Estimated by a model fitted to DFT

L21 Co2MnAl(100)/perovskite Ti3AlC(100)
functional: ML-predicted r2SCAN+rVV10
work of separation: 5.21 J/m²